Estimates, from a fitted model

Columns: ML-estimated melting temperature [K]; ML-estimated highest phonon frequency [meV]; ML-estimated mean atomic volume [Å³]; ML-estimated thermal conductivity [W/(m K)]; ML-estimated Knoop hardness [GPa]
Cs2Se 920, 12.7, 44.1, 0.78, 0.401
Cu3Ir 1400, 31.4, 12.47, 49.8, 3.26
ZnGeSb2 770, 29.3, 28.1, 7.4, 4.04
TlSiSnH3I4 460, 188, 29.3, 0.59, 0.99
Be2ZnGeO5 1700, 124, 9.83, 7.3, 10.3
Cd0.96Zn0.04Te 1300, 19.9, 33.0, 3.36, 0.67
K3ScSe3 1200, 33.3, 32.0, 1.32, 0.91
LuRh3 2000, 28.7, 15.84, 36.4, 2.15
La5Rh2In4 1300, 21.0, 27.1, 4.44, 3.23
Ge4C 1100, 82.6, 17.78, 21.0, 10.1
SrICl 980, 23.2, 32.1, 0.84, 0.58
Rb2HfCl6 (Fm-3m) 1100, 40.4, 29.1, 0.88, 0.79
YGdO3 2500, 76.8, 14.51, 2.88, 7.1
Nb0.9259Ta0.0591S2 (P-3m1) 1600, 50.6, 19.38, 11.1, 3.30
Tb2MnGe6 1300, 31.9, 18.81, 9.2, 4.35
Lu2Zn3Cu6Sn3S15 1300, 45.5, 20.3, 1.51, 2.96
Cs3CaI5 940, 17.1, 49.5, 0.57, 0.404
NdBrCl4 600, 42.1, 30.2, 0.80, 0.85
Dy26Co8Si9 (P4/mbm) 1400, 34.6, 23.1, 1.39, 5.1
Cs3Ag7S5 1000, 32.0, 25.1, 0.333, 0.68
SbI 590, 18.9, 37.5, 0.92, 0.68
ClNi3 (Pm-3m) 1300, 37.1, 13.44, 33.3, 1.95
Ba3YScO6 2100, 79.4, 17.36, 1.41, 6.3
ScAgF4 (I4_1/a) 1000, 61.3, 12.96, 1.41, 1.94
KReICl4 620, 45.2, 30.0, 0.80, 1.02
BaGaPd2 1300, 25.0, 23.1, 22.9, 2.86
GdAl 1500, 31.8, 24.3, 10.5, 3.22
AgSbO2 940, 79.4, 16.15, 1.34, 2.08
Ag2PtCl6 640, 42.5, 22.9, 0.66, 0.85
AgNdS2 1500, 34.1, 22.3, 1.01, 1.56
Ca0.1Mg0.9O 2500, 71.7, 9.81, 10.7, 8.8
SrFeSiO4 1700, 122, 13.19, 2.23, 6.8